{"compound": "amorphous TaLuHfOx (Ta:Lu:Hf = 60:23:17)", "method": "ML-r²SCAN+rVV10", "remark": "a learned potential made the glass", "Young modulus [GPa]": 105}
{"compound": "rhombohedral OTi6(02-21) slab", "space_group": "No. 166", "method": "ML-r2SCAN", "specific surface energy [J m⁻²]": 2.24}